{"compound": "Zn₃Au₄Nb", "space_group": "P4/mmm, tetragonal", "method": "ML-r2SCAN", "lightness (L*)": 79.9}
{"compound": "Mg₃P₃N₇", "space_group": "P2/c, monoclinic", "method": "ML-r2SCAN shifted to the HSE06 gap", "Δn(589 nm)": 0.060}
{"compound": "Sn(OH)Br", "space_group": "P31", "method": "ML-r2SCAN", "band gap Eg neglecting spin-orbit coupling (r2SCAN) [eV]": 2.77}
{"compound": "Pt₂₄Pd₂Sn₃Zn₃", "space_group": "I4/mmm, tetragonal", "method": "ML-r2SCAN", "average volume per atom [A^3/atom]": 15.4}